Neural-network predictions for materials that may not exist (not first-principles results):

| crystal | space group | functional | ionic dielectric constant |
|---|---|---|---|
| YSiP3 | #14 | ML-r²SCAN | 5.2 |
| FeTe2 | #205 | ML-r²SCAN | 5.6 |
| La3(TeO6)(GdO3) | P63 | ML-r²SCAN | 12.8 |
| Cs6NaZn2InTe7 | I-42m | ML-r2SCAN and r2SCAN+rVV10 | 3.93 |
| ordered Na0.5Li1.5O | #206 | ML-r2SCAN and r2SCAN+rVV10 | 4.47 |
| Sr(HCO3)2 | P-1 | ML-r2SCAN and r2SCAN+rVV10 | 3.30 |
| Al5Bi2LaS12 | #142 | ML-r2SCAN and r2SCAN+rVV10 | 11.6 |
| SnTiO4 | #141 | ML-r2SCAN+U and HSE06 | 29.4 |
| ScF3 | P6/mmm | ML-r²SCAN | 4.8 |
| HfGd2O5 | #87 | ML-r2SCAN and PBEsol+U | 12.1 |
| SrMo2O12P2 | #14 | ML-r²SCAN | 7.6 |
| IrCr3Cd2S8 | #212 | ML-r2SCAN and PBEsol+U | 2.50 |
| CaY2HfSe6 | F-43m | ML-r²SCAN | 7.8 |
| MnY2BaS5 | #140 | ML-r2SCAN and HSE06 | 15.2 |
| Ca2InAsO6 | I4/m | ML-r²SCAN | 14.4 |
| Tb2GeP2O14Te2 | #2 | ML-r2SCAN+U and HSE06 | 6.3 |